Output of a DFT surrogate (not first-principles results)

crystal & symmetry & case & method & remark & result \\
\hline
CaAu4Ge12 & Im-3 & neutral Ge vacancy, Ge-rich & ML-r2SCAN meta-GGA & - & formation energy 1.2 eV \\
Al$_{2}$ZnFrAs$_{3}$ & Ama2, orthorhombic & - & ML-r2SCAN+rVV10 & - & bulk modulus 49 GPa \\
AlCTe & R-3m & - & ML-r2SCAN+rVV10 & without LO-TO splitting & highest zone-center phonon 980 cm-1 \\
Dy$_{2}$Ca$_{3}$Ge$_{3}$O$_{12}$ & Ia$\bar{3}$d, cubic & - & ML-r2SCAN meta-GGA & - & shear modulus 58 GPa \\
Sn$_{4}$Cd$_{3}$Li$_{3}$Na$_{3}$Ge$_{3}$O$_{18}$ & Pc, monoclinic & - & ML-r2SCAN meta-GGA & without LO-TO splitting & highest zone-center phonon 800 cm-1 \\
C$_{10}$H$_{12}$Br$_{4}$O & P2$_{1}$, monoclinic & - & ML-r2SCAN+rVV10 & - & hole mass 8 m_e \\
Ge/In$_{0.125}$Ga$_{0.875}$As$_{0.75}$P$_{0.25}$, coherently strained to (110)-oriented InP & - & - & ML-HSE06 + SOC & this method failed a lab check & hole barrier from the first layer into the second 0.6 eV \\
Ir$_{3}$Ag$_{2}$Cu$_{4}$In$_{6}$Zn$_{3}$ & P3m1, trigonal & - & ML-r2SCAN meta-GGA & - & estimated band gap 0.0 eV \\
Fe$_{2}$Cr$_{3}$HF$_{18}$ & P2$_{1}$/c, monoclinic & - & ML-r2SCAN+U & - & formation energy -2.6 eV/atom \\
Zr2Ir2SnTe & I-42d & - & ML-r2SCAN meta-GGA & - & electronic permittivity by r2SCAN 16 \\
Ca$_{2}$Sb$_{2}$ClO$_{4}$F & P2/c, monoclinic & - & ML-r2SCAN meta-GGA & without LO-TO splitting & highest zone-center phonon 716 cm-1 \\
two-layer CuC$_{2}$Se$_{2}$O$_{6}$F$_{6}$ slab & - & - & ML-r2SCAN+rVV10 & this method failed a lab check & work of separation 0.20 J/m² \\
PuMgCl$_{6}$ & R$\bar{3}$, rhombohedral & - & ML-HSE06 hybrid DFT & - & estimated band gap 2.6 eV \\
amorphous Ho0.7Si0.3O1.41N0.16 on GaAs & - & - & ML-r2SCAN with hybrid band edges & a learned potential made the glass; this method failed a lab check; 4f levels left out & electron barrier 2.2 eV \\
Yb3Si5 on 3C-SiC(001) & - & - & ML-r2SCAN with HSE06 band edges & this method failed a lab check & electron barrier 0.2 eV \\
cubic Al (100) with a cubic TmMg (100) overlayer & - & - & ML-r2SCAN+rVV10 & this method failed a lab check & work of separation 2.6 J/m² \\